Estimates, from a fitted model

Columns: ML-estimated Poisson's ratio ν; ML-estimated thermal conductivity [W/(m K)]; ML-estimated bulk modulus [GPa]; ML-estimated Debye characteristic temperature [kelvin]; ML-estimated highest Γ-point phonon frequency [cm-1]
C1 Ce1 0.29, 10.6, 88, 286, 650
Ba2 O10 S2 Si1 0.29, 2.00, 65, 370, 1300
Cr1 Na1 Te4 Ti1 0.28, 0.69, 31.0, 169, 280
Ti3Co9Pb 0.32, 9.2, 179, 358, 320
Re3 Sn1 0.36, 14.2, 257, 252, 210
Mn₂.₅₇Pt₀.₄₃In (P4̄3m) 0.30, 7.0, 89, 274, 230
Cu1 In2 0.33, 108, 73, 227, 170
Nb₀.₂Ti₀.₈C₀.₈₇ 0.19, 33.3, 239, 792, 710